Output of a DFT surrogate.

Formula & Space group & System & Theory & Remark & Result \\
\hline
Ga2WN4 & #82 & - & ML-r2SCAN+rVV10 & - & valence-band density-of-states effective mass 3.3 m_e \\
magnesium indium selenide & #166 & - & ML-r2SCAN + spin-orbit coupling & - & conduction band spin splitting parameter α_c 0.000 eV Å \\
Li6InSn3Au4 & R-3m & - & ML-r2SCAN & - & cohesive energy E_c 3.0 eV per atom \\
CoMo5 & #140 & - & ML-r2SCAN & - & square root of the mean-square Fermi velocity 4.5 ×10⁵ m/s \\
(001) ZnAgVF6 surface & #5 & - & ML-r2SCAN+U & - & average surface stress (f_xx + f_yy)/2 (positive in tension) -0.2 N/m \\
hexavanadium tridecaoxide & #12 & - & ML-r2SCAN+U & - & mean atomic volume 11 Å³/atom \\
Mg7Fe16NiSb8O48 & #31 & - & ML-r2SCAN+U & - & predicted volumetric deformation potential of the energy gap 0.4 eV \\
magnesium pyrovanadate & #14 & H interstitial, in the growth limit that most favours this defect & ML-r2SCAN with HSE06 band edges & further charges may be stable & formation energy at the VBM for charge state -1 5.9 eV \\
Pb2PS2 & C2/c & - & ML-r2SCAN+rVV10 & - & predicted E_g^dir 1.2 eV \\
GePtZn & #62 & - & ML-r2SCAN & - & elastic modulus c11 176 GPa \\
Zr2Co2SnTe & #26 & - & ML-r2SCAN+rVV10 & - & spin polarization of the density of states at the Fermi level 3 % \\
CaPbBeS4 & #63 & - & ML-r2SCAN & - & highest polar longitudinal optical phonon frequency 599 cm^-1 \\
LiZr3W8 & #160 & - & ML-r2SCAN & - & Debye velocity 2.8 km/s \\
Ta9Cu2S & #71 & - & ML-r2SCAN & - & minimum plasma frequency 2.3 eV \\
Rb2SnHg3As8 & #72 & - & ML-r2SCAN and r2SCAN+rVV10 & - & highest polar longitudinal optical phonon frequency 254 cm^-1 \\
Ba5HoFe3Mo2O16 & #2 & - & ML-r2SCAN+U & - & K/μ 2.0 \\
La3Ir4Ga4 & #71 & - & ML-r2SCAN & - & interband part of Im ε(ω) at a photon energy of 1 eV 35 \\
YZrSn2 & #63 & - & ML-r2SCAN & - & reflectance at 450 nm 46 % \\
Ba5La4Zn & #123 & - & ML-r2SCAN & - & interband part of Im ε(ω) at a photon energy of 0.75 eV 40 \\
C8H14O10S2 & #4 & - & ML-r2SCAN + spin-orbit coupling & - & hole-band spin splitting 0.0 meV \\
Sr2Pd4PtGe3 & #115 & - & ML-r2SCAN & - & ρλ product along the best axis 10 ×10⁻¹⁶ Ω m² \\
In4SnS7 & Pc & - & ML-HSE06 & - & index of refraction 2.3 \\
Sr3Y9Pd16Au8 & C2/m & - & ML-r2SCAN & - & reflectance at 650 nm 52 % \\
hydrogen fluoride & #62 & - & ML-r2SCAN+D4 & - & Young's modulus 19 GPa \\